Output of a DFT surrogate for real and hypothetical materials

With ML-r²SCAN+rVV10, we obtain for orthorhombic Cl4 Cs2 Sn1 in Fmm2, No. 42 a K_0 of 15.7 GPa.